Machine-learning estimates, not calculations

Q: What does surrogate r2SCAN+rVV10 give for orthorhombic YSi(001) deposited on tetragonal Rb2HgO2(001) (remark: this method failed a lab check: work of separation)?
A: The work of separation is 1.13 J/m².

Q: What does surrogate r2SCAN+rVV10 give for F-43m ZnSe(110) on R-3c AlF3(11-20)?
A: The work of separation is 0.51 J/m².

Task: estimate the surrogate r2SCAN+rVV10 result for Fm-3m Co2FeSi(110) on Fm-3m InTe(110).
Answer: work of separation 1.88 J/m²

Q: What does surrogate r2SCAN+rVV10 give for cubic NiSi2(111) deposited on rhombohedral Ti2O3(11-20)?
A: The work of separation is 1.56 J/m².

Task: estimate the surrogate r2SCAN+rVV10 result for Ca(001)/Al2SiO5(001) (andalusite structure) (remark: this method failed a lab check: a work of adhesion's change between two substrates).
Answer: work of separation 1.76 J/m²

Q: What does surrogate r2SCAN+rVV10 give for cubic TmTl(111) deposited on hexagonal Hf2S(10-10)?
A: The work of separation is 1.98 J/m².

Q: What does surrogate r2SCAN+rVV10 give for orthorhombic Sc2S3(001) deposited on cubic KCl(100)?
A: The work of separation is 0.43 J/m².

Task: estimate the surrogate r2SCAN+rVV10 result for hexagonal Nb3S4(10-10) deposited on cubic Al(111).
Answer: work of separation 1.58 J/m²